Compound & Method & Unrelaxed work of separation W_sep [J/m²] \\
\hline
1L-MoTe2 contacted by Sc(0001) & ML-r2SCAN+rVV10 & 1.64 \\